Estimates, from a fitted model

For each compound: ML-estimated band gap [electron-volts]; ML-estimated bulk modulus [GPa]; ML-estimated formation enthalpy [eV/atom]; ML-estimated point of fusion [K]; ML-estimated Young's modulus [GPa]
PdIn3Na15Se13 2.0 25.5 -1.1 1048 30.4
GeBiTe3 (#148) 0.13 34.4 -0.18 843 38.2
LiTa0.02Bi0.98S2 0.52 39.7 -0.79 1089 52
NdTlO3 2.4 141 -2.3 1793 130
Ba1.9Sr0.1As2Se5 (#4) 1.5 28.2 -1.1 1029 39.6
Ag7BrGeTe5 0.67 40.1 -0.19 951 31.8
SrIn2P4O14 4.3 66 -2.6 1500 98
Te1.8Sb2S1.2 (#62) 0.72 32.8 -0.18 851 40.3
SmHO2 5.2 101 -2.8 1561 115
In4Al3NdO12 (#155) 4.4 189 -2.7 1938 213
Sn3V6Rb12Cl8O20 2.1 29.7 -2.2 1101 38.0
Cu1.78Ag0.22ZnSnS4 1.5 69 -0.58 1244 75
KNb3(SO6)2 3.4 46.8 -2.3 1139 79
Ho4Te3S4 1.5 55 -1.9 1738 64
Al0.85Ga0.15As0.23P0.77 2.3 84 -0.71 1988 119
Ba0.9Sr0.1Si2 1.2 33.9 -0.47 1456 65